ML estimates for materials that may not exist (not simulated directly).

formula; space group; system; theory; remark; result
Li2Ti6O13; C2/m; Li_i defect; ML-r2SCAN with HSE06 band edges; further charges may be stable; (+/0) charge transition level above the VBM 4.1 eV
Lu2GeTe; R-3m; -; ML-r2SCAN+rVV10; -; ħω_p 2.1 eV
hcp W; -; dilute-limit Ag incorporation; ML-r²SCAN; -; enthalpy of dissolution of the solute from its elemental form 2.6 eV
ScSe(100) contact on GeSe(100); -; -; ML-r2SCAN+rVV10 with HSE06 band edges; this method failed a lab check; φ_Bn 0.2 eV
Ni2ZnO3; P-3m1; at 300 K; ML-r²SCAN; -; lattice thermal conductivity without isotope scattering 14 W m-1 K-1
Ge4Al2In3C3; Pmmm; -; ML-r²SCAN; -; ΔE_f 0.1 eV per atom
Sr2CrO3Br; P4/nmm; -; ML-r2SCAN+U; -; shear elastic modulus 40 GPa
OTaMo; C2/m; -; ML-r2SCAN+rVV10; -; shear elastic modulus 106 GPa
NaNbO3/NaTa0.75Nb0.25O3 heterostructure, strained to SrTiO3 (001); -; -; an ML model of a dielectric-dependent hybrid + spin-orbit coupling; this method failed a lab check; valence band discontinuity ΔE_v (positive if higher in NaNbO3) 0.1 eV
NaTi2N3 (1 0 -1); C2/m; -; ML-r²SCAN; -; surface energy per unit area 0.9 J m-2
Ti4Ga4BMo8C7; P63/mmc; -; ML-r²SCAN; -; shear elastic modulus 136 GPa
ZnTa2O6; C2/c; temperature: 300 K; ML-r2SCAN+U; -; lattice thermal conductivity without isotope scattering 4 W m-1 K-1